# Learned estimates of DFT results (not simulated directly)

Q: What does ML-DFT (r2SCAN) give for HfSi2 on ZnSe(110)?
A: The interface energy E_int is 0.3 J m⁻².

Task: estimate the ML-DFT (r2SCAN) result for NbIr3 on β-Ga2O3(100).
Answer: interface energy E_int 2.1 J m⁻²

Task: estimate the ML-DFT (r2SCAN) result for Au2Ga on AlN(0001).
Answer: interface energy E_int 1.3 J m⁻²

Q: What does ML-DFT (r2SCAN) give for ScPd3 on CdTe(001)?
A: The interface energy E_int is 0.4 J m⁻².

Q: What does ML-DFT (r2SCAN) give for PtAl2 on ZnTe(001)?
A: The interface energy E_int is 0.9 J m⁻².

Task: estimate the ML-DFT (r2SCAN) result for YPb3 on Ge(001).
Answer: interface energy E_int 0.2 J m⁻²

Q: What does ML-DFT (r2SCAN) give for La4Rh3 on InGaAs2(110)?
A: The interface energy E_int is -1.2 J m⁻².

Task: estimate the ML-DFT (r2SCAN) result for PdCu3 on N-terminated diamond(111).
Answer: interface energy E_int 4.7 J m⁻²

Task: estimate the ML-DFT (r2SCAN) result for PdSb on GaN(0001).
Answer: interface energy E_int 1.5 J m⁻²

Task: estimate the ML-DFT (r2SCAN) result for Y3Si5 on GaP(110).
Answer: interface energy E_int -0.1 J m⁻²

Task: estimate the ML-DFT (r2SCAN) result for Nb2AlC on CdZnTe2(001).
Answer: interface energy E_int 0.5 J m⁻²

Task: estimate the ML-DFT (r2SCAN) result for ScAg on GaN(10-10).
Answer: interface energy E_int -1.5 J m⁻²

Task: estimate the ML-DFT (r2SCAN) result for Pt3Te4 on 6H-SiC(000-1).
Answer: interface energy E_int 0.7 J m⁻²

Task: estimate the ML-DFT (r2SCAN) result for FeGe on Si(111).
Answer: interface energy E_int 1.1 J m⁻²

Task: estimate the ML-DFT (r2SCAN) result for YB12 on c-BN(001).
Answer: interface energy E_int 2.7 J m⁻²

Task: estimate the ML-DFT (r2SCAN) result for NbO on SiGe(110).
Answer: interface energy E_int 0.0 J m⁻²

Task: estimate the ML-DFT (r2SCAN) result for Ta5B6 on CdS(10-10).
Answer: interface energy E_int 1.4 J m⁻²

Q: What does ML-DFT (r2SCAN) give for Ca5Si3 on Ge(110)?
A: The interface energy E_int is -0.2 J m⁻².

Task: estimate the ML-DFT (r2SCAN) result for K on Ge(110).
Answer: interface energy E_int 0.2 J m⁻²

Q: What does ML-DFT (r2SCAN) give for Pt2Ge on InAlAs2(110)?
A: The interface energy E_int is 0.3 J m⁻².

Q: What does ML-DFT (r2SCAN) give for TiAl2 on ZnSe(110)?
A: The interface energy E_int is 0.8 J m⁻².

Q: What does ML-DFT (r2SCAN) give for NiB on AlGaAs2(001)?
A: The interface energy E_int is 1.0 J m⁻².

Task: estimate the ML-DFT (r2SCAN) result for Hf5Si3 on AlN(000-1).
Answer: interface energy E_int 2.2 J m⁻²

Task: estimate the ML-DFT (r2SCAN) result for ScSe on 3C-SiC(001).
Answer: interface energy E_int 1.6 J m⁻²